| crystal | space group | theory | high-frequency relative permittivity |
|---|---|---|---|
| Ba4Na4TeSeO12 | C2/c | ML-r²SCAN0 | 3.0 |
| orthorhombic CrSnAgS4 | No. 74 | ML-HSE | 7.6 |
| ZnZr2O2(AsO4)2 | P21/c | ML-r²SCAN+U and HSE06 | 3.4 |
| rhombohedral InBiSe3 | No. 160 | ML-r²SCAN and r²SCAN+rVV10 | 12 |